Surrogate-model predictions

estimated r2SCAN+rVV10 run on Mo₃Ge (111)/Co₂FeAl (111) junction finished: work of separation = 5.33 J/m^2
estimated r2SCAN+rVV10 run on MgTe (112̄0)/CaCN₂ (011̄2) junction finished: work of separation = 0.49 J/m^2
estimated r2SCAN+rVV10 run on YPt₃ (110)/rhombohedral Al₂O₃ (0001) junction (remark: this method failed a lab check: work of separation) finished: work of separation = 2.33 J/m^2
estimated r2SCAN+rVV10 run on MoSe₂ (0001)/cubic GeTe (111) junction finished: work of separation = 0.32 J/m^2
estimated r2SCAN+rVV10 run on Pnma TcP3(100) on C2/m MnPS3(001) finished: work of separation = 0.33 J/m^2
estimated r2SCAN+rVV10 run on SrO (100)/Ge₂Sb₂Te₅ (0001) junction finished: work of separation = 0.37 J/m^2
estimated r2SCAN+rVV10 run on YGa₂ (101̄1)/Ti₅Se₄ (100) junction finished: work of separation = 1.13 J/m^2
estimated r2SCAN+rVV10 run on TaMoN (001)/Mg₃Nb₆O₁₁ (011̄2) junction (remark: this method failed a lab check: work of separation) finished: work of separation = 2.07 J/m^2
estimated r2SCAN+rVV10 run on Ir (110)/TaNi₂ (112) junction finished: work of separation = 6.48 J/m^2
estimated r2SCAN+rVV10 run on FeAs₂ (010)/MgGeP₂ (100) junction finished: work of separation = 1.2 J/m^2
estimated r2SCAN+rVV10 run on Si (100)/BaMg₂As₂ (0001) junction finished: work of separation = 1.25 J/m^2
estimated r2SCAN+rVV10 run on Pd (111)/MgB₉N (0001) junction (remark: this method failed a lab check: work of separation) finished: work of separation = 4.36 J/m^2
estimated r2SCAN+rVV10 run on LaSe (100)/PbZrO₃ (001) junction (remark: this method failed a lab check: work of separation) finished: work of separation = 2.13 J/m^2
estimated r2SCAN+rVV10 run on InTe (100)/Ir (111) junction finished: work of separation = 2 J/m^2
estimated r2SCAN+rVV10 run on LaZn₅ (0001)/NdGa₂ (0001) junction finished: work of separation = 2.54 J/m^2
estimated r2SCAN+rVV10 run on Fm-3m Ir(111) on Fm-3m ScB12(111) finished: work of separation = 5.54 J/m^2
estimated r2SCAN+rVV10 run on Rb₂S (110)/AlGaN₂ (100) [wurtzite (11-20)] junction finished: work of separation = 0.77 J/m^2
estimated r2SCAN+rVV10 run on ZrSi₂ (001)/Bi₃Se₄ (0001) junction finished: work of separation = 1.12 J/m^2
estimated r2SCAN+rVV10 run on monoclinic Al₂O₃ (100)/KZnF₃ (100) junction finished: work of separation = 1.52 J/m^2
estimated r2SCAN+rVV10 run on Pb (111)/MoC (101̄1) (tungsten carbide structure) (remark: this method has passed no lab check, and failed one on pairs that react) finished: work of separation = 1.84 J/m^2
estimated r2SCAN+rVV10 run on PdSb₂ (100)/Li₂AgSb (100) junction (remark: this method failed a lab check: work of separation) finished: work of separation = 1.03 J/m^2
estimated r2SCAN+rVV10 run on β-W (110)/LaPd₃ (110) junction finished: work of separation = 4.16 J/m^2
estimated r2SCAN+rVV10 run on NbRh₃ (100)/Cu₂GeSe₃ (010) junction (remark: this method failed a lab check: work of separation) finished: work of separation = 2.68 J/m^2
estimated r2SCAN+rVV10 run on ZnSnF₆ (112̄0)/NaScO₂ (0001) junction finished: work of separation = 0.79 J/m^2
estimated r2SCAN+rVV10 run on NbB (001)/Ta (110) junction finished: work of separation = 4.71 J/m^2
estimated r2SCAN+rVV10 run on CoAl(110) on WO2(111) (tugarinovite structure) (remark: this method has passed no lab check, and failed one on pairs that react) finished: work of separation = 2.12 J/m^2
estimated r2SCAN+rVV10 run on Sr₃SnO (100)/CaTiO₃ (100) junction (remark: this method failed a lab check: work of separation) finished: work of separation = 1.38 J/m^2
estimated r2SCAN+rVV10 run on Ti (0001)/TaN-terminated TaN (112̄1) (ε-TaN structure) (remark: this method has passed no lab check, and failed one on pairs that react) finished: work of separation = 4.34 J/m^2
estimated r2SCAN+rVV10 run on R-3m PtTe(0001) on P63/mcm Nb5N6(0001) finished: work of separation = 1.66 J/m^2
estimated r2SCAN+rVV10 run on Rh (100)/ThSiO₄ (110) junction (remark: this method failed a lab check: work of separation) finished: work of separation = 1.4 J/m^2
estimated r2SCAN+rVV10 run on UO₂F₂ (0001)/As₂Te₃ (001) junction finished: work of separation = 0.25 J/m^2
estimated r2SCAN+rVV10 run on Ti(0001) on V-ended VB2(0001) (aluminium diboride structure) (remark: this method has passed no lab check, and failed one on pairs that react) finished: work of separation = 5.02 J/m^2